Surrogate-model predictions

| Formula | Functional | Remark | Work of separation [J/m²] |
|---|---|---|---|
| Cmc21 Zn2PN3(100) on R-3c Fe2O3(01-12) | estimated r2SCAN+rVV10 | - | 2.42 |
| monoclinic NbSb₂ (10-1) with a tetragonal Zr₅Te₄ (110) overlayer | estimated r2SCAN+rVV10 | - | 0.94 |
| P4/mmm PdHg(101) on R32 Ni3Se2(10-11) | estimated r2SCAN+rVV10 | - | 1.23 |
| Nb (110) deposited on C40-type NbSi₂ (11−21) | estimated r2SCAN+rVV10 | this method has passed no lab check, and failed one on pairs that react | 4.19 |
| La (111) deposited on cubic perovskite-type KMgF₃ (110) | estimated r2SCAN+rVV10 | this method failed a lab check: a work of adhesion's change between two substrates | 0.73 |
| monoclinic PaOBr₃ (10-1) with a tetragonal Pa (101) overlayer | estimated r2SCAN+rVV10 | this method failed a lab check: work of separation | 0.91 |
| cubic Ti₃InN (100) with a cubic LaSb (100) overlayer | estimated r2SCAN+rVV10 | - | 1.48 |
| tetragonal CoSn₂ (110) with a tetragonal TaNi₂ (001) overlayer | estimated r2SCAN+rVV10 | - | 3.1 |
| hexagonal NiAs (10-11) with an orthorhombic Y₄C₅ (100) overlayer | estimated r2SCAN+rVV10 | - | 2.2 |
| Im-3m Fe(110) on P63/mmc PtSn(10-11) | estimated r2SCAN+rVV10 | - | 3.21 |
| orthorhombic Sn₂S₃ (101) with a tetragonal NbAs (001) overlayer | estimated r2SCAN+rVV10 | this method failed a lab check: work of separation | 2.36 |
| rhombohedral Mo₃Te₄ (01-12) with a tetragonal HfSiS (001) overlayer | estimated r2SCAN+rVV10 | - | 0.28 |
| cubic LiTl (100) with a cubic TaC (100) overlayer | estimated r2SCAN+rVV10 | - | 1.44 |
| R-3m Sb(0001) on P63/mcm Ti5Si3(0001) | estimated r2SCAN+rVV10 | - | 2.15 |
| tetragonal K₂MgH₄ (001) with a tetragonal AgTcO₄ (001) overlayer | estimated r2SCAN+rVV10 | - | 0.4 |
| cubic HoN (100) with a cubic KZnF₃ (110) overlayer | estimated r2SCAN+rVV10 | - | 1.05 |
| cubic CaF₂ (111) with a hexagonal Zr₃Al₃C₅ (0001) overlayer | estimated r2SCAN+rVV10 | this method failed a lab check: work of separation | 0.98 |
| cubic FeCo (110) with a cubic PrPt₂ (100) overlayer | estimated r2SCAN+rVV10 | - | 3.53 |
| P63/mmc Pt2Si3(0001) on P4/nmm HfSiS(001) | estimated r2SCAN+rVV10 | - | 0.87 |
| rhombohedral Ni₃S₂ (01-12) with a rhombohedral Pd₂₀Te₇ (01-12) overlayer | estimated r2SCAN+rVV10 | - | 2.12 |
| tetragonal Rb₂HgO₂ (101) with a tetragonal PdHg (101) overlayer | estimated r2SCAN+rVV10 | this method failed a lab check: work of separation | 0.47 |
| Im-3m Nb(111) on P6/mmm YSi2(11-20) | estimated r2SCAN+rVV10 | - | 3.11 |
| CuPd (110) deposited on antifluorite-type Na₂O (111) | estimated r2SCAN+rVV10 | this method failed a lab check: a work of adhesion's change between two substrates | 0.7 |
| rhombohedral CuGaO₂ (11-20) with an orthorhombic BaI₂ (001) overlayer | estimated r2SCAN+rVV10 | - | 0.52 |
| cubic YB₆ (111) with a cubic ScAl₃ (111) overlayer | estimated r2SCAN+rVV10 | - | 2.98 |
| orthorhombic CuSe₂ (010) with a tetragonal TiAl (110) overlayer | estimated r2SCAN+rVV10 | - | 2.61 |
| orthorhombic Pd₇Se₄ (010) with an orthorhombic NiGe (011) overlayer | estimated r2SCAN+rVV10 | - | 2.41 |
| tetragonal BaMoO₄ (001) with an orthorhombic LaInO₃ (100) overlayer | estimated r2SCAN+rVV10 | - | 0.91 |
| hexagonal Mg (10-10) with a tetragonal Hf₃Ge (110) overlayer | estimated r2SCAN+rVV10 | - | 2.44 |
| cubic La (100) with a monoclinic Ni₃Sn₄ (100) overlayer | estimated r2SCAN+rVV10 | - | 2.89 |
| orthorhombic RuGa₂ (001) with a hexagonal TaSi₂ (0001) overlayer | estimated r2SCAN+rVV10 | this method failed a lab check: work of separation | 4.44 |
| orthorhombic Y₃Ge₅ (001) with a hexagonal TaS₂ (0001) overlayer | estimated r2SCAN+rVV10 | - | 0.86 |